# Learned estimates of DFT results for possibly hypothetical materials

- CaAs2O4 [Pbcm, #57]: ML-HSE06 electronic polarizability αe 11 Å³ per formula unit
- N2TeC2 [C2/m, #12]: ML-HSE06 electronic polarizability αe 13 Å³ per formula unit
- Cs3AsO4 [Pnma]: ML-r²SCAN electronic polarizability αe 17 Å³ per formula unit
- Rb2KTbCl6 [Fm-3m, #225]: ML-HSE06 electronic polarizability αe 25 Å³ per formula unit
- YLuOSe2 [Pnma, #62]: ML-r²SCAN and PBEsol+U electronic polarizability αe 17 Å³ per formula unit
- Fe13AgH3O3F19 [P-1]: ML-r²SCAN and HSE06 electronic polarizability αe 33 Å³ per formula unit
- SrMnF4 [Cmc21, #36]: ML-HSE06 electronic polarizability αe 5.9 Å³ per formula unit
- Ca3Al2S6N8O6 [C2/m]: ML-HSE06 electronic polarizability αe 41 Å³ per formula unit
- Ba2MgSbAs [Cmc21]: ML-HSE06 electronic polarizability αe 30 Å³ per formula unit
- SrMn2(VO4)2 [P-1, #2]: ML-HSE06 electronic polarizability αe 20 Å³ per formula unit
- Tl3PS4 [I-43m]: ML-r²SCAN and r²SCAN+rVV10 electronic polarizability αe 35 Å³ per formula unit
- C4H6N2O [Fdd2, #43]: ML-HSE06 electronic polarizability αe 10 Å³ per formula unit